Estimates, from a fitted model

For each compound: ML-estimated Debye temperature [K]; ML-estimated shear modulus [gigapascals]; ML-estimated thermal conductivity [W/m·K]; ML-estimated Young modulus [GPa]; ML-estimated enthalpy of formation ΔH_f [eV/atom]
La2Ni2Pb | 196, 24, 11.8, 66, -0.48
Pb0.75Sn0.3Se0.7Te0.25 | 179, 24, 0.87, 62, -0.43
SrTa2Co2B4 | 477, 120, 14.2, 297, -0.54
Co0.94Ni0.06 | 452, 79, 89, 209, 0.00
Pnma SrTmSb2 | 213, 29, 11.2, 72, -1.1
CeP2 | 344, 49, 2.96, 123, -1.2
Rb2Sc3Au2I9Cl8 | 124, 6.9, 0.55, 18.0, -1.4
Re0.3Os0.7 | 460, 250, 64, 607, -0.11
O7SW2 | 271, 26, 3.56, 66, -1.8
FeSe0.9341S0.0289 | 206, 20, 4.06, 50, -0.37
CePtSb2 | 217, 39, 6.9, 105, -1.0
W5PB2 | 405, 150, 22.5, 398, -0.27
PrAgBi | 195, 31, 1.21, 81, -0.69
BaMgCo3S6 | 296, 27, 1.58, 70, -1.0
NbWTiVAl | 345, 74, 14.8, 198, -0.23
AlGeTe3 | 185, 16, 1.05, 40.8, -0.34
Rh2Ni21Al6 | 459, 80, 23.7, 220, -0.41
AuCo2Ge | 270, 52, 17.6, 142, -0.03
TlSb2 | 133, 14, 5.1, 37.3, -0.03
Pnma Ca5Ru | 221, 12, 17.5, 29.2, -0.03
Cs2NiAs2 | 143, 10, 0.98, 25.9, -0.53
Na3Zn2NbO6 | 455, 50, 1.47, 128, -2.2
LaAg2 | 171, 16, 21.6, 46.9, -0.27
Hf0.7Y0.3O1.9 | 466, 100, 2.99, 238, -3.9
TaTiPd | 288, 61, 22.4, 170, -0.35
GdLi3 | 212, 8.0, 16.4, 18.6, 0.03
P4/mmm LuGa5Al | 282, 36, 32.1, 94, -0.33
Sc7Ge2 | 381, 45, 3.26, 113, -0.62
BiPt2 | 183, 40, 11.0, 112, -0.16
Ba2TaIn4Pt2Rh2 | 200, 36, 9.6, 99, -0.63
Bi1.54Pb0.46Pd | 160, 21, 17.6, 60, -0.24
AlPr5Ti9Si6Ge2 | 394, 61, 3.61, 153, -0.74